Within ML-r2SCAN, Hf0.76Zr0.11Ge0.09Al0.04 glass (remark: a learned potential made the glass) is found to have a dens. of 12.3 g/cm³.
Within ML-r2SCAN+rVV10, amorphous Hf77Fe12Zr11 oxide (remark: a learned potential made the glass) is found to have a dens. of 8.7 g/cm³.